Output of a DFT surrogate for real and hypothetical materials (not first-principles results).

Crystal  Space group  Functional  m_e* [m_0]
LiAgSe  Pmn21  ML-r²SCAN  0.215
MgCs2P2O6  R-3m, no. 166  ML-r2SCAN+rVV10  0.69
In2CaRa2O6  I4/mmm, no. 139  ML-r²SCAN  0.32
BaTl4Se7  P1, no. 1  ML-r2SCAN+rVV10  0.41